Output of a DFT surrogate (not calculations):

We ran ML-r2SCAN on Ba2HgN2 (I4/mmm, no. 139) and found that its elastic stiffness C13 is 32 GPa.

We ran ML-r2SCAN on Ca4Pt2Si (P4/mmm, no. 123) and found that its estimated SOC-corrected band gap is 0.00 eV.

We ran ML-HSE06 on La2MgNiO6 (R-3, no. 148) and found that its optical birefringence is 0.026.

When Sr3Os2MoO9 (P-3m1, no. 164) is calculated with ML-r2SCAN+U, the SOC-corrected formation energy is -2.27 eV/atom.

When Cu2CoSe4 (C2/m, no. 12) is calculated with ML-r2SCAN, the absolute spin polarisation at the Fermi level is 2.0 %.

When LiHf2N3 (Cmcm, no. 63) is calculated with ML-r2SCAN, the calculated density is 8.87 g/cm3.

When GdTiNiO6 (P-31c, no. 163) is calculated with ML-r2SCAN+U, the saturation magnetization is 0.647 T.

We ran ML-r2SCAN on La3Tl (Fm-3m, no. 225) and found that its ε2^inter(5 eV) is 5.46.